Estimated by a model fitted to DFT

monoclinic HfO₂, Mn_Hf-Ca_Hf complex by ML-predicted HSE06 (remark: shallow levels aren't counted) => transition level above valence band (-1/-2) 1.6 eV
cubic diamond (C), Pd_C-Ba_C complex by ML-estimated HSE06 (remark: shallow levels aren't counted) => transition level above valence band (0/-1) 3.42 eV
α-quartz SiO₂, Zr_Si-Te_O complex by ML-predicted HSE06 (remark: shallow levels aren't counted) => transition level above valence band (+3/+2) 0.8 eV
zinc-blende InP (F-43m), vacancy of In next to interstitial C by estimated HSE06 (remark: shallow levels aren't counted) => transition level above valence band (+2/+1) 0.11 eV
α-Al₂O₃, N_O-I_O complex by estimated HSE06 (remark: shallow levels aren't counted) => transition level above valence band (+4/+3) 0.66 eV
Si₂N₂O (Cmc2₁, #36), Liᵢ-La_Si complex by ML-predicted HSE06 (remark: shallow levels aren't counted) => transition level above valence band (+1/0) 0.96 eV
ordered Hf₀.₅Zr₀.₅O₂ (Pc, #7), Ti_Zr-Al_Zr complex, alloy with ordered site occupancy by estimated HSE06 (remark: shallow levels aren't counted) => transition level above valence band (-1/-2) 4.01 eV
cubic In₂O₃, Zn_In-Cu_In complex by ML-predicted HSE06 (remark: shallow levels aren't counted) => transition level above valence band (+1/0) 0.63 eV
ZnTe (F-43m), F on Te's site next to N on Te's site by estimated HSE06 (remark: shallow levels aren't counted) => transition level above valence band (0/-2) 1.83 eV
zinc-blende AlAs (F4̄3m, #216), Ti_Al-N_As complex by ML-estimated HSE06 (remark: shallow levels aren't counted) => transition level above valence band (0/-1) 1.78 eV
zinc-blende GaAs (F4̄3m, #216), Feᵢ-C_As complex by ML-predicted HSE06 (remark: shallow levels aren't counted) => transition level above valence band (0/-1) 1.14 eV
zinc-blende GaSb (F4̄3m, #216), Sb_Ga-C_Sb complex by ML-estimated HSE06 (remark: shallow levels aren't counted) => transition level above valence band (0/-1) 0.59 eV